Output of a DFT surrogate for real and hypothetical materials:

Task: estimate the ML-r2SCAN+rVV10 result for Se11H14As4O5 (space group No. 2).
Answer: formation energy -0.48 eV/atom

Task: estimate the ML-r²SCAN result for non-crystalline Ca74Ti26 (remark: a learned potential made the glass; the modulus is about 15% above a fully relaxed glass's).
Answer: Young's modulus 20.5 GPa